ML estimates for known or invented materials (not first-principles results)

Rb₂LiPS₄ (Cm), absolute temperature 300 K by ML-r²SCAN+rVV10 => mode-heat-capacity-weighted average anharmonic linewidth as a percentage of frequency 5.58
RbLu₃Cr₂V₂Cl₁₀Ge₂ (P1) by ML-DFT (r2SCAN) => largest atomic magnetic moment 3.05 μB